Surrogate-model predictions

* ScGe$_2$(021) on Al(100): surrogate r2SCAN+rVV10 ideal work of separation (W$_{sep}$) 1.84 J m⁻²
* AgCuS(110) on Ba$_3$Nb$_2$O$_8$(01$\bar{1}$2): surrogate r2SCAN+rVV10 ideal work of separation (W$_{sep}$) 0.72 J m⁻²
* Cd(0001) on TaNi$_2$(110): surrogate r2SCAN+rVV10 ideal work of separation (W$_{sep}$) 2.47 J m⁻²
* V(100) on TiS$_2$(0001): surrogate r2SCAN+rVV10 (remark: this method failed a lab check: work of separation) ideal work of separation (W$_{sep}$) 3.33 J m⁻²
* NiS(11$\bar{2}$0) on TiSb$_2$(110): surrogate r2SCAN+rVV10 ideal work of separation (W$_{sep}$) 1.83 J m⁻²
* TbN (100) on a BaSnF6 (01-12) substrate: surrogate r2SCAN+rVV10 ideal work of separation (W$_{sep}$) 0.99 J m⁻²
* LaH$_2$(110) on BaSe(100): surrogate r2SCAN+rVV10 (remark: this method failed a lab check: work of separation) ideal work of separation (W$_{sep}$) 0.57 J m⁻²
* BaNb$_4$O$_6$(001) on Li(110): surrogate r2SCAN+rVV10 ideal work of separation (W$_{sep}$) 1.78 J m⁻²
* Ba(110)/rock salt-structured SrO(001) interface: surrogate r2SCAN+rVV10 (remark: this method failed a lab check: a work of adhesion's change between two substrates) separation work 0.45 J m⁻²
* P63/mmc Zn(0001) on Fm-3m Co2MnAl(111): surrogate r2SCAN+rVV10 ideal work of separation (W$_{sep}$) 3.22 J m⁻²
* Ti$_3$Al(10$\bar{1}$0) on BaHBr(001): surrogate r2SCAN+rVV10 (remark: this method failed a lab check: work of separation) ideal work of separation (W$_{sep}$) 0.94 J m⁻²
* YZn(100) on CuAl$_2$(211): surrogate r2SCAN+rVV10 ideal work of separation (W$_{sep}$) 2.83 J m⁻²
* LuPd(110) on Zr(10$\bar{1}$0): surrogate r2SCAN+rVV10 ideal work of separation (W$_{sep}$) 2.79 J m⁻²
* ferroelectric orthorhombic HfO$_2$(100) on MgI$_2$(0001): surrogate r2SCAN+rVV10 ideal work of separation (W$_{sep}$) 0.26 J m⁻²
* hexagonal C(0001) on TiS$_3$(001): surrogate r2SCAN+rVV10 (remark: this method failed a lab check: work of separation) ideal work of separation (W$_{sep}$) 0.33 J m⁻²
* cubic ZnS(110) on Rb$_2$S(110): surrogate r2SCAN+rVV10 ideal work of separation (W$_{sep}$) 0.73 J m⁻²
* HfTe$_2$(0001) on NiSb$_2$(010): surrogate r2SCAN+rVV10 ideal work of separation (W$_{sep}$) 0.35 J m⁻²
* Nb(110)/rock salt-structured TiC(001) interface: surrogate r2SCAN+rVV10 (remark: this method has passed no lab check, and failed one on pairs that react) separation work 3.76 J m⁻²
* Zr(0001)/Ti-terminated 211 MAX-structured Ti$_2$SC(0001) interface: surrogate r2SCAN+rVV10 (remark: this method has passed no lab check, and failed one on pairs that react) separation work 3.77 J m⁻²
* V$_3$Si(110) on Ca$_3$AsN(100): surrogate r2SCAN+rVV10 (remark: this method failed a lab check: work of separation) ideal work of separation (W$_{sep}$) 2.67 J m⁻²
* MgSe(100) on ZnTe(100): surrogate r2SCAN+rVV10 ideal work of separation (W$_{sep}$) 0.38 J m⁻²
* Co$_2$FeAl(110) on Co$_3$O$_4$(110): surrogate r2SCAN+rVV10 (remark: this method failed a lab check: work of separation) ideal work of separation (W$_{sep}$) 2.46 J m⁻²
* NdRhO$_3$(100) on TlInSe$_2$(110): surrogate r2SCAN+rVV10 ideal work of separation (W$_{sep}$) 1.18 J m⁻²
* PbTe(100) on HgF$_2$(111): surrogate r2SCAN+rVV10 ideal work of separation (W$_{sep}$) 0.97 J m⁻²